Estimated by a model fitted to DFT

[estimated hybrid DFT (HSE06)] zinc-blende SiGe (space group F-43m), B on Si's site next to Na on Si's site, an ordered alloy: binding energy (positive if they attract) (Fermi level at the valence band's top) = 0.66 eV
[surrogate hybrid DFT (HSE06)] gallium phosphide (GaP), Ga vacancy adjacent to S incorporated on the P sublattice (VGa–SP): binding energy (positive if they attract) (S_P(+1) + v_Ga(0) → S_P–v_Ga(+1)) = 0.59 eV
[ML-predicted hybrid DFT (HSE06)] zinc telluride (ZnTe), Ni in an interstitial position adjacent to Al incorporated on the Zn sublattice (Ni_i–Al_Zn): binding energy (positive if they attract) (between neutral defects) = 0.12 eV
[estimated hybrid DFT (HSE06)] germanium (Ge), vanadium in an interstitial position adjacent to Fe in an interstitial position: binding energy (positive if they attract) (between neutral defects) = 0.65 eV